Ba₂GdLa₃Zn₃ in I4mm, no. 107 | ML-DFT-r2SCAN | Pugh ratio (K/G) 1.69
Zr2TiO6 in P21/c | ML-r²SCAN+rVV10 | Pugh ratio (K/G) 2.13
CuF₁₇K₃Ti₂ in R3̄, no. 148 | ML-DFT-r2SCAN | Pugh ratio (K/G) 2.06
Ni₂P₂Rb in I4/mmm, no. 139 | ML-DFT-r2SCAN | Pugh ratio (K/G) 1.79
Al₅Ti₆Zn in Cmmm, no. 65 | ML-DFT-r2SCAN | Pugh ratio (K/G) 1.53
Ag₁₃Te in P1̄, no. 2 | ML-DFT-r2SCAN | Pugh ratio (K/G) 3.95
Ba₃Ca₂PbS₆ in C2/m, no. 12 | ML-r²SCAN+rVV10 | Pugh ratio (K/G) 1.73
Ba₂MoO₆Ti in I4/mmm, no. 139 | ML-r²SCAN+U | Pugh ratio (K/G) 1.74
Y5BiS5 in C2/m | ML-r²SCAN+rVV10 | Pugh ratio (K/G) 1.62
Ca₆Mg₅S₁₅Sr₄ in Immm, no. 71 | ML-DFT-r2SCAN | Pugh ratio (K/G) 1.54
AgF₇V in P2₁/c, no. 14 | ML-r²SCAN+rVV10 | Pugh ratio (K/G) 2.15
BaMg₂O₇Pt₂ in I4/mmm, no. 139 | ML-DFT-r2SCAN | Pugh ratio (K/G) 1.89
TiVW₂ in Fm3̄m, no. 225 | ML-DFT-r2SCAN | Pugh ratio (K/G) 3.60
B₄HfSc in P6/mmm, no. 191 | ML-DFT-r2SCAN | Pugh ratio (K/G) 0.969
GaPd₅Sn₁₀Zr₂ in Pbcn, no. 60 | ML-DFT-r2SCAN | Pugh ratio (K/G) 2.55
sodium hafnate in C2/m, no. 12 | ML-r²SCAN+rVV10 | Pugh ratio (K/G) 1.49